ML-r²SCAN with HSE06's shift predicts that glassy Si0.48Y0.28B0.24O1.74 (remark: a learned potential made the glass; this method failed a lab check) has an estimated Eg (Tauc) of 6.62 eV.

ML-r²SCAN with HSE06's shift predicts that glassy aluminum lanthanum silicon magnesium oxynitride (La/(Al+La+Si+Mg) = 0.3, Si/(Al+La+Si+Mg) = 0.19, Mg/(Al+La+Si+Mg) = 0.09, N/(N+O) = 0.82) (remark: a learned potential made the glass; this method failed a lab check) has an estimated Eg (Tauc) of 3.53 eV.

ML-r²SCAN with HSE06's shift gives glassy germanium silicon aluminum oxynitride (Si/(Ge+Si+Al) = 0.43, Al/(Ge+Si+Al) = 0.1, N/(N+O) = 0.27) (remark: a learned potential made the glass; this method failed a lab check) an estimated Eg (Tauc) of 4.32 eV.

ML-r²SCAN with HSE06's shift predicts that amorphous Ge28As22Se50 (remark: a learned potential made the glass; this method failed a lab check) has an estimated Eg (Tauc) of 1.28 eV.

ML-r²SCAN with HSE06's shift predicts that glassy Te0.72Y0.28O1.86 (remark: a learned potential made the glass; this method failed a lab check) has an estimated Eg (Tauc) of 3.74 eV.

ML-r²SCAN with HSE06's shift predicts that amorphous Sn50Ge45Zn5 oxide (remark: a learned potential made the glass; this method failed a lab check) has an estimated Eg (Tauc) of 2.77 eV.

ML-r²SCAN with HSE06's shift gives glassy silicon aluminum boron oxynitride (Al/(Si+Al+B) = 0.24, B/(Si+Al+B) = 0.11, N/(N+O) = 0.11) (remark: a learned potential made the glass; this method failed a lab check) an estimated Eg (Tauc) of 6.26 eV.

ML-r²SCAN with HSE06's shift gives glassy aluminum zirconium yttrium strontium oxynitride (Zr/(Al+Zr+Y+Sr) = 0.27, Y/(Al+Zr+Y+Sr) = 0.13, Sr/(Al+Zr+Y+Sr) = 0.09, N/(N+O) = 0.46) (remark: a learned potential made the glass; this method failed a lab check) an estimated Eg (Tauc) of 3.63 eV.

ML-r²SCAN with HSE06's shift gives glassy Al0.39Mg0.35Hf0.26O1.46 (remark: a learned potential made the glass; this method failed a lab check) an estimated Eg (Tauc) of 5.67 eV.

ML-r²SCAN with HSE06's shift predicts that glassy Zr0.19Te0.81 (remark: a learned potential made the glass; this method failed a lab check) has an estimated Eg (Tauc) of 0.81 eV.

ML-r²SCAN with HSE06's shift gives glassy Ge0.16As0.44Te0.26Se0.14 (remark: a learned potential made the glass; this method failed a lab check) an estimated Eg (Tauc) of 0.82 eV.

ML-r²SCAN with HSE06's shift gives amorphous As9Te69S14Se8 (remark: a learned potential made the glass; this method failed a lab check) an estimated Eg (Tauc) of 0.60 eV.

ML-r²SCAN with HSE06's shift gives amorphous B33S67 (remark: a learned potential made the glass; this method failed a lab check) an estimated Eg (Tauc) of 3.20 eV.

ML-r²SCAN with HSE06's shift gives glassy B0.81Nb0.19O1.69 (remark: a learned potential made the glass; this method failed a lab check) an estimated Eg (Tauc) of 4.79 eV.

ML-r²SCAN with HSE06's shift predicts that amorphous Y45Ti29Ba16La10 oxynitride with 28% N (remark: a learned potential made the glass; this method failed a lab check) has an estimated Eg (Tauc) of 3.47 eV.

ML-r²SCAN with HSE06's shift predicts that glassy aluminum strontium oxynitride (Sr/(Al+Sr) = 0.4, N/(N+O) = 0.44) (remark: a learned potential made the glass; this method failed a lab check) has an estimated Eg (Tauc) of 3.41 eV.